Estimated by a model fitted to DFT

compound & space group & system & theory & remark & result \\
\hline
HfSiO4 & I41/amd & complex of N at an O site and interstitial Cu & ML-HSE06 & shallow levels aren't counted & depth of the +3/+2 level below the CBM 6.73 eV \\
alpha-Al2O3 & R-3c & complex of a silicon atom occupying an oxygen site and zirconium on the aluminum site & ML-predicted HSE06 & shallow levels aren't counted & -2/-3 thermodynamic level below the CBM 0.36 eV \\
diamond-cubic Ge & - & Al in place of one Ge atom paired with O on the Ge site & ML-estimated HSE06 & shallow levels aren't counted & transition level below conduction band (0/-1) 0.26 eV \\
bixbyite In2O3 & - & single Ga atom replacing In adjacent to Na at a site normally held by In & ML-HSE06 & shallow levels aren't counted & transition level below conduction band (0/-1) 1.72 eV \\
hexagonal GaN & - & one F atom in an interstitial position directly beside P at a site normally held by Ga & surrogate HSE06 & shallow levels aren't counted & transition level below conduction band (+1/-1) 0.03 eV \\
2H-WSe2 & - & complex of a Si_W substitution and Sr on the W site & estimated HSE06 & shallow levels aren't counted & ε(0/-1) measured down from the conduction band edge 1.01 eV \\
4H-SiC & - & Ba-on-C substitution in the first coordination shell of Cl at a site normally held by C & surrogate HSE06 & shallow levels aren't counted & transition level below conduction band (+1/0) 0.61 eV \\
polar orthorhombic HfO2 & - & Lu substituting for Hf next to Y substituting for Hf & ML-HSE06 & shallow levels aren't counted & 0/-2 transition level relative to the CBM (downward) 5.06 eV \\
diamond cubic Si & Fd-3m & Sc occupying one Si site paired with Se at a site normally held by Si at nearest-neighbour distance & ML-HSE06 & shallow levels aren't counted & +1/0 thermodynamic level below the CBM 0.2 eV \\
zinc-blende InP & F-43m & nearest-neighbor pair of gallium in place of one phosphorus atom and substitutional calcium on the indium sublattice & ML-HSE06 & shallow levels aren't counted & energy of the +3/+1 transition below the conduction band bottom 0.99 eV \\
cubic Y2O3 & - & one F atom in place of a host O atom with an interstitial Be atom as its nearest neighbour & surrogate HSE06 & shallow levels aren't counted & +3/+1 transition level relative to the CBM (downward) 1.75 eV \\
monoclinic ZrO2 & - & Mg on Zr's site next to interstitial Cu & ML-estimated HSE06 & shallow levels aren't counted & transition level below conduction band (+1/0) 4.22 eV \\